This document contains no calculations or measurements, only machine-learned estimates of what each named method would give. Some random noise has been added.

In ML-predicted r2SCAN, the dopant segregation energy associated with the HfGe2 (C49)/Si(001) heterointerface hosting one Fe atom in an interstitial position (remark: an idealized interface) is about -2.05 eV.
For a system consisting of the Sb-on-Si substitution placed at the LaSi-on-SiGe(001) interface (remark: an idealized interface), the ML-predicted r2SCAN bulk-to-interface transfer energy (dopant energy at the best interface site minus that in the semiconductor) is -1.04 eV.
According to ML-predicted HSE06, the neutral-interstitial binding energy for the defect in Ge (Fd-3m) made by adding a single Pd interstitial to a complex of one vacancy and four Bi on adjoining lattice sites equals about 0.6 eV.
Q: What is the ML-predicted r2SCAN best-site segregation energy (interface minus semiconductor interior) for a substitutional As atom in the interfacial region of ScGa2/SiGe(001) (remark: an idealized interface)? A: -1.4 eV.
According to ML-predicted HSE06, the binding energy (energy released when two neutral defects form a neutral pair) for the nearest-neighbour configuration of a single H interstitial and an interstitial Ru atom in zinc-blende GaP equals about 2.0 eV.
